Estimates for ideal, clean interfaces

ML-estimated r2SCAN+rVV10 gives P4/nmm SmSF(001) on P-3m1 CaI2(0001) a work of separation W_sep of 0.18 J m⁻².
ML-estimated r2SCAN+rVV10 gives P63/mmc Sr(10-11) on P63/mmc Mg(0001) a work of separation W_sep of 1.05 J m⁻².
ML-estimated r2SCAN+rVV10 gives Pm-3n V3Sb(110) on P63/mmc PtSn(10-10) a work of separation W_sep of 3.86 J m⁻².
ML-estimated r2SCAN+rVV10 predicts that P21/c Pd7Se2(001) on Cmc21 Ge2ON2(100) (remark: this method failed a lab check: work of separation) has a work of separation W_sep of 2.3 J m⁻².
ML-estimated r2SCAN+rVV10 predicts that Hf2Ge(211) on a TiB2(10-12) substrate has a work of separation W_sep of 4.33 J m⁻².
ML-estimated r2SCAN+rVV10 gives Nb4N5(100) on a LaOBr(001) substrate (remark: this method failed a lab check: work of separation) a work of separation W_sep of 0.63 J m⁻².
ML-estimated r2SCAN+rVV10 gives Ho(0001) on a MgF2(100) substrate (remark: this method failed a lab check: work of separation) a work of separation W_sep of 0.91 J m⁻².
ML-estimated r2SCAN+rVV10 gives Pd(100) on a Bi2GeO5(110) substrate (remark: this method failed a lab check: work of separation) a work of separation W_sep of 1.3 J m⁻².
ML-estimated r2SCAN+rVV10 gives I4/mmm La2BiO2(101) on P63/mmc Co(10-10) a work of separation W_sep of 1.88 J m⁻².
ML-estimated r2SCAN+rVV10 gives P21212 Pd7Se4(110) on R-3m LiRhO2(0001) (remark: this method failed a lab check: work of separation) a work of separation W_sep of 0.91 J m⁻².
ML-estimated r2SCAN+rVV10 gives P21/m HfSe3(10-1) on Pbcm CaNb2O4(010) a work of separation W_sep of 1.25 J m⁻².
ML-estimated r2SCAN+rVV10 predicts that LaAsTe(001) on a Th2N2Te(102) substrate has a work of separation W_sep of 1.12 J m⁻².
ML-estimated r2SCAN+rVV10 predicts that Pt(100) on a CaF2(111) substrate (remark: this method failed a lab check: work of separation) has a work of separation W_sep of 0.46 J m⁻².
ML-estimated r2SCAN+rVV10 predicts that Sr2Sn(100) on a rhombohedral Ga2O3(01-12) substrate has a work of separation W_sep of 1.31 J m⁻².
ML-estimated r2SCAN+rVV10 predicts that ScB2(11-20) on a HfGe2(010) substrate has a work of separation W_sep of 3.11 J m⁻².
ML-estimated r2SCAN+rVV10 gives Bi(0001) on a PtIn2(111) substrate a work of separation W_sep of 0.86 J m⁻².
ML-estimated r2SCAN+rVV10 predicts that P-6m2 LiPd(10-10) on I4/mmm Mn2Au(103) has a work of separation W_sep of 3.18 J m⁻².
ML-estimated r2SCAN+rVV10 predicts that ScPd3(110) on a Gd2BiO2(101) substrate has a work of separation W_sep of 1.88 J m⁻².
ML-estimated r2SCAN+rVV10 gives TiSi2(001) (Fddd) on a TiB2(10-11) substrate a work of separation W_sep of 3.49 J m⁻².
ML-estimated r2SCAN+rVV10 predicts that Fe(110) on top of Li2SiO3(100) (remark: this method failed a lab check: a work of adhesion's change between two substrates) has a work of separation W_sep of 0.73 J m⁻².
ML-estimated r2SCAN+rVV10 predicts that TaAs(001) on a TaNi2(001) substrate has a work of separation W_sep of 4.34 J m⁻².
ML-estimated r2SCAN+rVV10 predicts that ScGe(010) on a Tl(0001) substrate has a work of separation W_sep of 1.17 J m⁻².
ML-estimated r2SCAN+rVV10 predicts that Be(0001) on top of CaWO4(001) (remark: this method failed a lab check: a work of adhesion's change between two substrates) has a work of separation W_sep of 0.46 J m⁻².
ML-estimated r2SCAN+rVV10 gives C2/m TaAs2(20-1) on Fm-3m LiI(100) (remark: this method failed a lab check: work of separation) a work of separation W_sep of 0.31 J m⁻².